To the reader: each result here is what a machine-learned model estimates the named functional would give, not a calculation or measurement. Some random noise has been added.

With exchange and correlation described by surrogate r2SCAN, the solute segregation energy (energy with the dopant at its preferred interface site less that with it in the semiconductor) for the B_Ge substitutional defect at the interface of CaSi (CrB type) on Ge(001) (remark: an idealized interface) is about -0.3 eV.
The surrogate r2SCAN data give the segregation energy per atom (most stable interface position minus a position inside the semiconductor) for the W_i defect located at the Si(111)/Ir (fcc) boundary (remark: an idealized interface) as -2.1 eV.
The surrogate r2SCAN value of the interfacial segregation energy (energy at the preferred interface site, taking the semiconductor interior as zero) for one Ta atom in an interstitial position at the interface that SiGe(110) forms with HfN (rock salt) (remark: an idealized interface) is about -2.69 eV.
The short answer is that the surrogate r2SCAN segregation energy per dopant atom for a single Al interstitial at the interface that Si(110) forms with TiN (remark: an idealized interface) is -2.9 eV.
As for Nb at an interstitial site at the junction of TaB (relaxed from COD 2310099) and Si(110) (remark: an idealized interface), the dopant segregation energy with surrogate r2SCAN comes out at about -1.8 eV.
Surrogate r2SCAN | S occupying one Si site in the interfacial region of Ca/SiGe(001) (remark: an idealized interface) | dopant segregation energy (positive if the dopant prefers the semiconductor interior to every interface site) | about -3.0 eV
The surrogate r2SCAN data give the segregation energy (minimum dopant energy over interface sites minus its energy within the semiconductor) for Sb at a site normally held by Ge at the interface of V3Si (A15) on Ge(110) (remark: an idealized interface) as -1.54 eV.
In surrogate r2SCAN, the interface segregation energy associated with an extra Nb atom between lattice sites at the interface between Ca5Si3 and Ge(111) (remark: an idealized interface) is -0.9 eV.
The segregation energy per dopant atom that surrogate r2SCAN assigns to Zn substituting for Si at the plane of contact between Mo3Si and Si(111) (remark: an idealized interface) is -1.7 eV.
What does surrogate r2SCAN give for the bulk-to-interface transfer energy (dopant energy at the best interface site minus that in the semiconductor) of Mo at an interstitial site at the SiGe(001) face beneath a layer of amorphous Nb0.9Ti0.1O2.45 (remark: an idealized interface; a learned potential made the glass)? about -0.7 eV.
Going by surrogate r2SCAN, the interface segregation energy (referenced to the dopant inside the semiconductor, negative if the best interface site attracts it) for the Mo3Ge/Si(001) interface with the Sc interstitial (remark: an idealized interface) should be -3.12 eV.
Turning to Be substituting for Si sitting between the YNi (relaxed from COD 2106095) film and the Si(001) surface (remark: an idealized interface), the surrogate r2SCAN segregation energy (final minus initial energy as the dopant leaves the semiconductor interior for the best interface site) amounts to -1.9 eV.
For the segregation energy (negative when the best interface site is more stable than a site inside the semiconductor) of N substituting for Si sitting between the Al film and the SiGe(001) surface (remark: an idealized interface), surrogate r2SCAN yields about -0.9 eV.
System: an interstitial Ru atom at the interface of Si(111) with an overlayer of MoAl5 (remark: an idealized interface); functional: surrogate r2SCAN; interfacial dopant segregation energy: -2.9 eV.
Here the interface segregation energy (lowest-energy interface site minus semiconductor bulk site) for interstitial Ta in the interfacial region of amorphous Al0.6Hf0.4O1.7/SiGe(001) (remark: an idealized interface; a learned potential made the glass) is given by surrogate r2SCAN as -0.9 eV.
Entry for the Li interstitial sitting between the Hf2Cu (relaxed from COD 1524980) film and the Si(110) surface (remark: an idealized interface): surrogate r2SCAN interface segregation energy = -0.5 eV.
[surrogate r2SCAN] The interface segregation energy (referenced to the dopant inside the semiconductor, negative if the best interface site attracts it) for N on a host lattice site at the interface of TiIr (relaxed from COD 1523519) on Si(110) (remark: an idealized interface) is -2.07 eV.
